In place of calculations or measurements, all entries below give a machine-learned model's estimate of what the named method would yield. Some random noise has been added.

Estimated binding energy (positive if they attract) (between neutral defects) for interstitial Fe next to interstitial Nb in 2H-WS2 (P63/mmc) (ML-estimated DFT-HSE06): 1.51 eV.
The value we adopt for the ML-estimated DFT-HSE06 binding energy (positive if they attract) (between neutral defects) of P on C's site next to interstitial C in C (Fd-3m) is 3.0 eV.
For reference, the ML-estimated DFT-HSE06 pair dissociation energy (energy needed to split the neutral pair into isolated neutral defects) for the nearest-neighbour configuration of an adsorbed Cu atom and the Sc_Te substitutional defect in 1L-MoTe2 is 1.5 eV.
In ML-estimated DFT-HSE06, the binding energy (positive if they attract) (between neutral defects) associated with the W_i–W_i pair in bromellite (beryllia) is about 1.5 eV.
Turning to a vacancy of Si next to Ru on Si's site in 3C-SiC (F-43m), the ML-estimated DFT-HSE06 pairing energy (neutral pair from neutral constituents, isolated defects minus complex) amounts to 1.74 eV.
Entry for the Ca–C complex (Ca_{Zn}–C_{i}) in zinc monoselenide (ZnSe): ML-estimated DFT-HSE06 binding energy (positive if they attract) (between neutral defects) = about 0.33 eV.
For the E$_b$ (neutral defects, positive means attraction) for a W–Li defect pair (W$_{\mathrm{i}}$–Li$_{\mathrm{i}}$) in zinc-blende ZnTe, the ML-estimated DFT-HSE06 value is 0.64 eV.
ML-estimated DFT-HSE06 binding energy (positive if they attract) (between neutral defects) for the N_O–As_O pair in monoclinic HfO2: 0.9 eV.
Turning to a vanadium-on-Si substitution neighboring a Mn-on-Si substitution in 4H-SiC (P63mc), the ML-estimated DFT-HSE06 complex binding energy for neutral pair from neutral constituents (positive means attraction) amounts to about 3.1 eV.
In this work, the binding energy (positive if they attract) (between neutral defects) for a nearest-neighbor Sn(Ga)–Fe(i) pair in GaAs (gallium(III) arsenide) at the ML-estimated DFT-HSE06 level is 0.28 eV.
Here the complex binding energy (neutral defects, isolated defects minus complex) for a vacancy of Sn next to S on O's site in rutile SnO2 (P42/mnm) is given by ML-estimated DFT-HSE06 as 6.3 eV.
With exchange and correlation described by ML-estimated DFT-HSE06, the binding energy for neutral pair from neutral constituents (energy released on pairing) for the ($\mathrm{Cu_{Ga}}$–$\mathrm{Vac_{Ga}}$) defect complex in GaAs is 0.1 eV.
